Estimates, from a fitted model

ML-estimated electronic dielectric constant:
MgAl₂B₂O₇ is 2.7
CuF is 3.4
RbAl(MoO4)2 is 3.1
ordered RbI₀.₅Cl₁.₅ is 2.8
I4/mmm Gd2PbO4 is 5.0
Cu₀.₉Ag₀.₁GaSe₂ is 7.7
Al0.6Ga0.4CuSe2 is 6.7
ordered Ba₀.₅Sr₀.₅AgAs is 12
K2SrZrSe4 is 4.9
Na₈Zr₀.₉₅Tb₀.₀₅As₄ is 7.0
Sr3Li4Si2N6 is 4.7
CsCeO₂ is 3.7
AsI₂ is 7.8
Ba₀.₇₈Pb₀.₂₂S is 6.0
Tb₃FeNiSe₇ is 9
C2/m Mn₁₂P₁₂Rb₇ is 7.8
BrF is 3.7
VFe4P12 is 21
EuV₃O₉ is 4.2
Dy2Zr2O7 is 4.2
NaNbFe2GeO8 is 4.2
SmErO₃ is 4.1
Mn₃CdH₆O₁₀ is 4.6
Al₀.₈₉In₀.₁₁P is 7.5
In₁.₈₄B₀.₁₆O₃ is 3.9
YGeF₅ is 2.7
Dy₂Se₃ is 8.0
NaGaS₂ is 4.2
HgGe₂S₄ is 6.3
PbZr₀.₈Ti₀.₂O₃ is 5.5
S₆C₆ is 3.3
Sr₂MnS₀.₁₂O₃.₈₈ is 4.6